These calculated values have been blurred a little, so none is exact.

According to approximate r2SCAN, the 3D migration barrier for argon hopping between interstitial positions in anatase titania (I4_1/amd, No. 141, neutral charge state) equals about 0.61 eV.
The predicted E_CBM - E(+2/0) for a defect pair of fluorine at an interstitial site and chlorine replacing oxygen in monoclinic zirconium dioxide (P2_1/c, No. 14), using approximate HSE06, is about 4.38 eV.
Q: What is the approximate HSE06 pairing energy (> 0 is attractive) for (Cd_{In}-H_{i}) (q = 0) from Cd_{In} (q = -1) + H_{i} (q = +1) for a defect pair of hydrogen at an interstitial site and cadmium replacing indium in ZB indium(III) phosphide? A: 0.96 eV.
The entry for the Si0.5Ge0.5/Si(001) heterojunction with Cl incorporated interstitially at the interface (1.69×10¹⁴ per cm²) (remark: the alloy is an ordered stand-in) records the approximate HSE06 energy to transfer the dopant from the Si0.5Ge0.5 interior to the interface as 0.00 eV.
Approximate HSE06 with spin–orbit coupling dopant segregation energy referenced to the bulk for S_Si in the film at the a-Ti0.50Si0.50/Si interface (wide sample 9, site 1, coordination: 2 Ti, 2 Si): about -2.1 eV.
